Ti3Au4Zn in P4/mmm by ML-r2SCAN meta-GGA → ε′(633 nm) -3
AuRh2Si in Cmcm by ML-r2SCAN meta-GGA → ε′(633 nm) -3
LaRh2In2 in P4/nmm by ML-r2SCAN meta-GGA → ε′(633 nm) -3
Pd2In5 in I4/mmm by ML-r2SCAN meta-GGA → ε′(633 nm) -18
CaAg7PoPt5 in Cm by ML-r²SCAN+rVV10 → ε′(633 nm) -4
Mg5RhAg2 in Pbam by ML-r2SCAN meta-GGA → ε′(633 nm) -12
Ta3Ni3AsP4 in Pmm2 by ML-r2SCAN meta-GGA → ε′(633 nm) 7
HfRuGe in P-62m by ML-r2SCAN meta-GGA → ε′(633 nm) 13
Ta2CTe2 in P-3m1 by ML-r²SCAN+rVV10 → ε′(633 nm) 6
Sc4PtC2Bi in P-6m2 by ML-r2SCAN meta-GGA → ε′(633 nm) 6
CaFeRuB2 in I-4m2 by ML-r2SCAN meta-GGA → ε′(633 nm) 4
Pt4Zn3 in I4/mmm by ML-r2SCAN meta-GGA → ε′(633 nm) -7
Ni2RhZn8 in Cmmm by ML-r2SCAN meta-GGA → ε′(633 nm) -7
Nb4RuIr3 in Pmmm by ML-r2SCAN meta-GGA → ε′(633 nm) 14
Sr3Cu2 in P4/mbm by ML-r2SCAN meta-GGA → ε′(633 nm) -9
Mg3Ag2Pd3 in P-62m by ML-r2SCAN meta-GGA → ε′(633 nm) -10
IrPtAg2 in R-3m by ML-r2SCAN meta-GGA → ε′(633 nm) -12
Fe5PtAl6 in Immm by ML-r2SCAN meta-GGA → ε′(633 nm) 0
SrNiIn5 in P4/mmm by ML-r2SCAN meta-GGA → ε′(633 nm) -16
Ag2Pd2Pt in Immm by ML-r2SCAN meta-GGA → ε′(633 nm) -10
Y3Pt2In9 in Immm by ML-r2SCAN meta-GGA → ε′(633 nm) 0
BaPd7 in Fm-3m by ML-r2SCAN meta-GGA → ε′(633 nm) -6
Y2Au2Al in P4/mbm by ML-r2SCAN meta-GGA → ε′(633 nm) -6
Na3Tl3Ga8Ni2Pd in Pm by ML-r2SCAN meta-GGA → ε′(633 nm) -9